A fitted model's guesses (not simulated directly):

At the ML-r2SCAN with HSE06 band edges level, Ho on Sr's site in SrGaAlS4 [P4/nbm] (remark: further charges may be stable; 4f levels left out) shows a charge-state transition level (+/0) referenced to the VBM of 3.4 eV.
According to ML-r2SCAN with HSE06 band edges, Si on P's site in MgCuP [Pnma] (remark: further charges may be stable) has a charge-state transition level (+/0) referenced to the VBM of 0.0 eV.
According to ML-HSE06, an interstitial H atom in rhombohedral rhodium trifluoride (RhF3) [R-3c, rhombohedral] (remark: further charges may be stable) has a charge-state transition level (+/0) referenced to the VBM of 2.1 eV.
At the ML-r2SCAN+rVV10 with HSE06 band edges level, Br on Se's site in BaCuScTe2Se [Cmcm] (remark: further charges may be stable) shows a charge-state transition level (+/0) referenced to the VBM of 1.0 eV.
At the ML-DD-RSH-CAM level, a Ba interstitial in tetragonal Ba2SeF2 [I4/mmm, tetragonal] (remark: further charges may be stable) shows a charge-state transition level (+/0) referenced to the VBM of 4.1 eV.
At the ML-r2SCAN with HSE06 band edges level, interstitial H in Mg2V2O7 [P-1] (remark: further charges may be stable) shows a charge-state transition level (+/0) referenced to the VBM of 2.7 eV.
According to ML-HSE06, a Ni-on-In substitution in tetragonal AgCd2InS4 [I-42m, tetragonal] (remark: further charges may be stable) has a charge-state transition level (+/0) referenced to the VBM of 0.0 eV.
According to ML-HSE06, an O-on-P substitution in tetragonal Be5Zn7P8 [P-4m2, tetragonal] (remark: further charges may be stable) has a charge-state transition level (+/0) referenced to the VBM of 0.9 eV.
At the ML-r2SCAN+rVV10 with HSE06 band edges level, Cu on Mg's site in MgZnSe2 [I-42d] (remark: further charges may be stable) shows a charge-state transition level (+/0) referenced to the VBM of 0.3 eV.
At the ML-r2SCAN with HSE06 band edges level, an interstitial Cu atom in monoclinic dipotassium carbonate (K2CO3) [C2/c, monoclinic] (remark: further charges may be stable) shows a charge-state transition level (+/0) referenced to the VBM of 3.7 eV.
At the ML-r2SCAN with HSE06 band edges level, a Fe-on-Li substitution in cubic LiVOsSi [F-43m, cubic] (remark: further charges may be stable) shows a charge-state transition level (+/0) referenced to the VBM of 0.7 eV.
At the ML-r2SCAN with HSE06 band edges level, an As-on-S substitution in orthorhombic Ra3GaP3Se2S10 [Pmn21, orthorhombic] (remark: further charges may be stable) shows a charge-state transition level (+/0) referenced to the VBM of 0.8 eV.
According to ML-DD-RSH-CAM, interstitial O in BaIn4O7 [Cmcm] (remark: further charges may be stable) has a charge-state transition level (+/0) referenced to the VBM of 1.8 eV.
At the ML-HSE06 level, Sb on Sn's site in Cu2CdSnS4 [I-42m] (remark: further charges may be stable) shows a charge-state transition level (+/0) referenced to the VBM of 0.7 eV.
According to ML-HSE06, a F-on-Se substitution in spinel Y2MgSe4 (remark: further charges may be stable) has a charge-state transition level (+/0) referenced to the VBM of 2.2 eV.
According to ML-r2SCAN+rVV10 with HSE06 band edges, a Mg-on-Cu substitution in cubic La3Cu3Bi4 [I-43d, cubic] (remark: further charges may be stable) has a charge-state transition level (+/0) referenced to the VBM of 0.5 eV.